Properties predicted by machine learning for real and hypothetical materials (not first-principles results)

ML-r2SCAN+rVV10 run on RbAgNpCl6 [P-31c, #163] finished: hole effective mass m_h* = 21.4 m_e
ML-r2SCAN+rVV10 run on zinc-blende ZnTe(111)A covered by tetragonal ThOS(001), coincidence cell 3 (remark: this method failed a lab check) finished: interfacial work of separation = 0.51 J/m^2
ML-r2SCAN+rVV10 run on Pb2OF2 [C2/m, #12] (remark: without LO-TO splitting) finished: top zone-centre optical mode = 510 cm^-1
ML-r2SCAN with HSE06's shift run on amorphous niobium barium lanthanum oxide (Ba/(Nb+Ba+La) = 0.3, La/(Nb+Ba+La) = 0.29) (remark: a learned potential made the glass; this method failed a lab check) finished: estimated Tauc gap = 4.80 eV
ML-r2SCAN+rVV10 run on Cs2TlSn2Br7 [I4/mmm, #139] finished: conduction-band effective mass = 0.252 m_e
ML-r2SCAN+rVV10 run on ML SnSe2 on a TaC(100) electrode finished: unrelaxed W_sep = 1.24 J/m^2
an ML model of a learned potential run on amorphous Ge57Sc43 oxynitride with 24% N finished: density ρ = 3.98 g/cm3
ML-r²SCAN run on PbSrCaCu4O8 [P31m, #157], neutral oxygen vacancy, oxygen-rich environment finished: formation energy E_f = 1.27 eV
an ML model of a dielectric-dependent hybrid + SOC run on interface of YLu0.75Al0.25O3 with SrTiO3, (001) orientation, at the in-plane lattice constant of CaZr0.75Ti0.25O3 (remark: this method failed a lab check) finished: conduction band offset ΔE_c (positive if lower in YAl0.25Lu0.75O3) = -3.00 eV
ML-r2SCAN with HSE06 band edges run on Pb contact on CdTe(110) (remark: this method failed a lab check) finished: Schottky barrier height for electrons = 0.27 eV
ML-HSE06 + SOC run on GaAs/In0.25Ga0.75As0.0625P0.9375 on Ge(110) (remark: this method failed a lab check) finished: valence band offset ΔE_v (positive if lower in In0.25Ga0.75As0.0625P0.9375) = 0.38 eV
ML-HSE06 on a learned potential's paths run on BaLaInSe4 [P2_1/m, #11], barium diffusion via vacancies, ion charge: 2, path: the easiest finished: diffusion barrier = 0.98 eV